Estimates for ideal, clean interfaces

ML-estimated r²SCAN+rVV10 gives a hexagonal Be(0001)/cubic TbHg(111) stack a work of separation of 2.42 J/m².

ML-estimated r²SCAN+rVV10 gives an orthorhombic V3B4(112)/bcc Ta(110) stack a work of separation of 5.66 J/m².

ML-estimated r²SCAN+rVV10 predicts that R-3m Ge4As2Te7(0001) on F-43m ZrCoBi(110) has a work of separation of 1.26 J/m².

ML-estimated r²SCAN+rVV10 predicts that an orthorhombic LaAsTe(100)/cubic AlAs(100) stack has a work of separation of 0.95 J/m².

ML-estimated r²SCAN+rVV10 predicts that a tetragonal TaO2(101)/orthorhombic Fe3Al2Si4(010) stack has a work of separation of 2.32 J/m².

ML-estimated r²SCAN+rVV10 predicts that the Tl(0001)/WB(110) interface (remark: this method has passed no lab check, and failed one on pairs that react) has a work of separation of 1.46 J/m².

ML-estimated r²SCAN+rVV10 gives P21212 Pd7Se4(110) on I4/mmm Sr2TiO4(110) (remark: this method failed a lab check: work of separation) a work of separation of 1.05 J/m².

ML-estimated r²SCAN+rVV10 gives a L21 Co2FeAl(110)/cubic YPt3(110) stack a work of separation of 4.57 J/m².